Compound & Space group & System & Theory & Remark & Result \\
\hline
a-Te$_{0.38}$As$_{0.33}$Se$_{0.19}$Sb$_{0.1}$ & - & - & ML-r2SCAN with HSE06's shift & a learned potential made the glass; this method failed a lab check & predicted optical band gap E$_g$ from the Tauc plot 0.85 eV \\
Dion–Jacobson Ta$_3$Ba$_2$CsO$_{10}$ & - & - & ML-r²SCAN & - & ε$_s$ 62.1 \\
NbCr2 on Ge(110) & - & - & ML-r²SCAN & - & interfacial energy per unit area (γ$_{int}$) 0.65 J m⁻² \\
Rb$_5$K$_5$H$_6$Cl$_4$ & P4$_1$2$_1$2, tetragonal & - & ML-r2SCAN+rVV10 & - & effective mass of holes 6.6 m₀ \\
amorphous Sn41Zn30Ga29 oxide & - & - & ML-r2SCAN+rVV10 & a learned potential made the glass & tensile modulus 118 GPa \\
Sr$_2$Ge(010)/cubic CuI(110) interface & - & - & ML-r2SCAN+rVV10 with HSE06 band edges & - & valence band step from CuI to Sr$_2$Ge 1.20 eV \\
GeSi$_2$ & P4$_2$/ncm, tetragonal & - & ML-r²SCAN & - & bulk elastic modulus 85 GPa \\
a-Zr$_{0.5}$P$_{0.44}$Ti$_{0.06}$O$_{2.22}$ & - & - & ML-r2SCAN with HSE06's shift & a learned potential made the glass; this method failed a lab check & predicted optical band gap E$_g$ from the Tauc plot 4.90 eV \\
InPd$_3$ & Pmmn, orthorhombic & - & ML-r²SCAN & - & α$_V$/3 at room temperature 13.0 ×10⁻⁶ K⁻¹ \\
W(110) deposited on C49-type TiSi$_2$(010) & - & - & ML-r2SCAN+rVV10 & this method failed a lab check & work of separation 4.47 J m⁻² \\
NbMoN$_2$ & P6$_3$/mmc, hexagonal & - & ML-r2SCAN, quasi-harmonic to first order & - & r²SCAN orientation-averaged coefficient of linear thermal expansion at room temperature 5.2 ×10⁻⁶ K⁻¹ \\
CuTe3 & Im-3m & - & ML-r2SCAN+rVV10 & without LO-TO splitting & top zone-centre optical mode 140 cm-1 \\
GaCrCo$_2$ & P4/mmm, tetragonal & (112) face & ML-RPBE & - & ΔE_H (RPBE) -0.69 eV \\
PtPd$_2$NiSe$_4$ & P4$_2$/m, tetragonal & - & ML-r²SCAN & - & enthalpy of formation -0.35 eV/atom \\
ZrN(100) on a ZrS$_2$(0001) substrate & - & - & ML-r2SCAN+rVV10 with HSE06 band edges & this method failed a lab check & electron injection barrier 0.23 eV \\
CuY$_2$NaSe$_4$ & Cmcm, orthorhombic & - & ML-r2SCAN and r2SCAN+rVV10 & - & high-frequency dielectric constant 6.77 \\